Neither calculated nor measured, every value below is a machine-learned model's estimate of what the named method would find. Some random noise has been added.

In the ML-predicted HSE06 description of zinc-blende BAs with the Te-on-As substitution sitting right next to an interstitial Ti atom, the neutral-pair binding energy is 0.2 eV.
Based on ML-predicted r2SCAN, the segregation energy (negative when the best interface site is more stable than a site inside the semiconductor) for a single Cu interstitial at the interface of Si(111) with an overlayer of W (bcc) (remark: an idealized interface) is estimated at -1.3 eV.
Here the neutral-pair binding energy for an extra Cr atom between lattice sites adjacent to the Cu-on-Si substitution in SiGe (F-43m) is given by ML-predicted HSE06 as about 1.96 eV.
Using ML-predicted HSE06, we find that the neutral binding energy (referenced to the two isolated neutral defects, positive if pairing is favoured) for an extra Mo atom between lattice sites and one W atom in place of a host Si atom in adjacent positions in the Si lattice is 2.0 eV.
When SiGe (F-43m) containing one Na atom in place of a host Ge atom and the As_Si substitutional defect as nearest neighbours is treated with ML-predicted HSE06, the defect-pair binding energy (all species neutral, positive for attraction) is 2.2 eV.
Checked the ML-predicted HSE06 binding energy (separated minus paired, all defects neutral) for Cu at an interstitial site and the Sb_Zn substitutional defect on neighbouring sites in wurtzite ZnO and got 0.5 eV.
When the La2Ni3/Si(110) interface with the B_i defect (remark: an idealized interface) is treated with ML-predicted r2SCAN, the interfacial segregation energy is about -3.8 eV.
When interstitial Zn as a nearest neighbour of Se substituting for Ge in SiGe, ordered as zinc blende (the real alloy is random) is treated with ML-predicted HSE06, the defect-pair binding energy (all species neutral, positive for attraction) is about 1.2 eV.
The pairwise binding energy that ML-predicted HSE06 assigns to an extra H atom between lattice sites and an interstitial Ta atom in adjacent positions in the silicon lattice (remark: all defects neutral) is 1.54 eV.
In ML-predicted r2SCAN, the solute segregation energy (energy with the dopant at its preferred interface site less that with it in the semiconductor) associated with V3Si on Si(110) with a single vanadium interstitial at the interface (remark: an idealized interface) is -2.0 eV.
The ML-predicted HSE06 number for the pair binding energy (energy of the isolated neutral defects minus that of the neutral pair) of the Y_Ge substitutional defect in the first coordination shell of Ca at a site normally held by Si in SiGe, ordered as zinc blende (the real alloy is random) is about 2.07 eV.
ML-predicted HSE06 predicts the pair binding energy (energy of the isolated neutral defects minus that of the neutral pair) for substitutional Bi on the O site as a nearest neighbour of Ru occupying one Si site in ZrSiO4 to be 3.62 eV.
